| formula | symmetry | case | method | E_form [eV] |
|---|---|---|---|---|
| Y3AuN | Pnma, no. 62 | neutral V_N, N-rich chemical potentials | ML-r2SCAN | 4.23 |
| Na8Al7GaHg16S32 | Pbcm, no. 57 | neutral V_S, S-rich chemical potentials | ML-r2SCAN+rVV10 | 1.30 |